| Formula | Method | Remark | Young's modulus [GPa] |
|---|---|---|---|
| a-Ga$_{36}$As$_{31}$Se$_{33}$ | ML-r2SCAN+rVV10 | a learned potential made the glass | 45.5 |